Estimates, from a fitted model

# ML-estimated κ_L [W/m·K]; ML-estimated thermal conductivity [W/m·K]; ML-estimated melting point [kelvin]; ML-estimated average volume per atom [Å³]
RuGe0.25Sb2Te0.75: 1.6 2.20 1217 23
In2SiTe: 4.2 3.83 811 31
Na2Al2SiS6: 1.7 1.54 1060 23
La3Ga2Sb2: 2.2 2.08 1598 29
YbZn2Bi2: 2.2 1.92 1037 27
TmRh2Sb2: 2.7 12.3 1680 19.7
cubic Yb0.564Eu0.376Fe4Sb12.07 [Im-3]: 1.3 1.54 1152 22
LiSn4As3: 4.1 5.1 772 26
K4Mn2As5: 1.2 1.60 1012 29
SmAuSi [F-43m]: 5.1 10.5 1737 21
orthorhombic Ce5Sb6Ga2 [Pnma]: 1.7 1.22 1556 30
TaPSn: 8 14.2 1632 18.2
SnP7Cu3: 3.9 3.26 1040 17.9
EuFeSb: 2.9 2.50 1415 24
LuNi0.7Co0.3Sb: 3.9 2.69 1672 19.9
Ba0.736Ca0.184Fe4Sb12.04: 1.7 1.81 1152 23
Ba1.6Sr0.4MgP2: 1.3 1.08 1549 29
CrSnTe3: 1.5 1.20 1003 29
arsenic pentaselenide: 1.3 1.33 512 27
CsCa2Sb2: 1.0 1.31 1431 39